Surrogate-model predictions

ML-predicted r²SCAN+rVV10 predicts that P4/mmm CuAu(110) on C2/m Ta2Te3(20-1) has an ideal work of separation (W_sep) of 1 J/m^2.
ML-predicted r²SCAN+rVV10 predicts that Cmcm Hf3AlN(001) on P4/mmm PdHg(101) has an ideal work of separation (W_sep) of 3 J/m^2.
ML-predicted r²SCAN+rVV10 predicts that TiSi2(111) (Fddd) with a cubic TaIr3(100) overlayer has an ideal work of separation (W_sep) of 5.1 J/m^2.
ML-predicted r²SCAN+rVV10 predicts that R-3m Ti5Al2C3(0001) on P42/mnm MgH2(100) (remark: this method failed a lab check: work of separation) has an ideal work of separation (W_sep) of 2.3 J/m^2.
ML-predicted r²SCAN+rVV10 gives P4/mbm Nb3Si2(110) on Pnma Bi2S3(100) (remark: this method failed a lab check: work of separation) an ideal work of separation (W_sep) of 2.4 J/m^2.
ML-predicted r²SCAN+rVV10 gives orthorhombic BaI2(100) with a hexagonal Ti2AlC(0001) overlayer (remark: this method failed a lab check: work of separation) an ideal work of separation (W_sep) of 1.1 J/m^2.
ML-predicted r²SCAN+rVV10 gives rhombohedral La4Ti3O12(0001) with a cubic ScAl3(111) overlayer (remark: this method failed a lab check: work of separation) an ideal work of separation (W_sep) of 1.7 J/m^2.
ML-predicted r²SCAN+rVV10 predicts that Pnma CoB(110) on P4/nmm AgLaOS(102) (remark: this method failed a lab check: work of separation) has an ideal work of separation (W_sep) of 1.9 J/m^2.
ML-predicted r²SCAN+rVV10 gives P213 CoSi(110) on P4/nmm AcOBr(001) (remark: this method failed a lab check: work of separation) an ideal work of separation (W_sep) of 0.2 J/m^2.
ML-predicted r²SCAN+rVV10 gives P4/mmm CuAu(110) on P4/mmm TiAl(001) an ideal work of separation (W_sep) of 3.9 J/m^2.
ML-predicted r²SCAN+rVV10 predicts that an Y(0001)/VSi-terminated V3Si(001) (A15 structure) stack (remark: this method has passed no lab check, and failed one on pairs that react) has a separation work of 3.3 J/m^2.
ML-predicted r²SCAN+rVV10 predicts that rhombohedral HgIn(10-14) with a cubic ErSb(100) overlayer has an ideal work of separation (W_sep) of 1 J/m^2.
ML-predicted r²SCAN+rVV10 predicts that rhombohedral BaGeF6(10-10) with a tetragonal AgTaF6(001) overlayer has an ideal work of separation (W_sep) of 0.3 J/m^2.
ML-predicted r²SCAN+rVV10 predicts that hexagonal BeO(10-10) with a trigonal Ni2In3(10-10) overlayer (remark: this method failed a lab check: work of separation) has an ideal work of separation (W_sep) of 1.1 J/m^2.
ML-predicted r²SCAN+rVV10 predicts that P63/mmc Ho(0001) on Immm CsS(010) (remark: this method failed a lab check: work of separation) has an ideal work of separation (W_sep) of 1.7 J/m^2.
ML-predicted r²SCAN+rVV10 predicts that Pm-3m YMg(100) on R-3m Ca2AsI(10-11) (remark: this method failed a lab check: work of separation) has an ideal work of separation (W_sep) of 0.9 J/m^2.
ML-predicted r²SCAN+rVV10 predicts that tetragonal TaP(001) with a tetragonal Pa(110) overlayer has an ideal work of separation (W_sep) of 4.7 J/m^2.
ML-predicted r²SCAN+rVV10 gives R-3m KYS2(10-11) on R-3m RbHoSe2(0001) an ideal work of separation (W_sep) of 0.6 J/m^2.
ML-predicted r²SCAN+rVV10 gives I-42m Cu2WS4(001) on P-3m1 Ag2BaS2(0001) an ideal work of separation (W_sep) of 0.5 J/m^2.
ML-predicted r²SCAN+rVV10 gives orthorhombic InGaN2(100) [wurtzite (11-20)] with a cubic LiCl(100) overlayer an ideal work of separation (W_sep) of 0.6 J/m^2.
ML-predicted r²SCAN+rVV10 predicts that orthorhombic PdF4(110) with a cubic ZnSe(110) overlayer has an ideal work of separation (W_sep) of 1.6 J/m^2.
ML-predicted r²SCAN+rVV10 gives a Li(110)/B-terminated NbB2(0001) (aluminium diboride structure) stack (remark: this method has passed no lab check, and failed one on pairs that react) a separation work of 3.8 J/m^2.
ML-predicted r²SCAN+rVV10 predicts that cubic InP(110) with an orthorhombic ScAlO3(001) overlayer has an ideal work of separation (W_sep) of 0.7 J/m^2.
ML-predicted r²SCAN+rVV10 predicts that Fm-3m Fe3Si(100) on Pmmn CuTe(001) has an ideal work of separation (W_sep) of 1.8 J/m^2.